ML estimates for possibly hypothetical materials (not first-principles results).

- CdTe/ZnTe heterostructure, pseudomorphic on ZnTe(001): ML-HSE06 with spin–orbit coupling (remark: this method failed a lab check) hole barrier from the first layer into the second 0.2 eV
- Ca8Cr3RhV4O24 [P-1]: ML-HSE06 hybrid DFT estimated band gap 1.7 eV
- Zr5Pb3/Ge(100) contact: ML-r2SCAN meta-GGA interface energy -0.4 J/m²
- K2CdNp3O12 [C2/m]: ML-r2SCAN meta-GGA static permittivity 12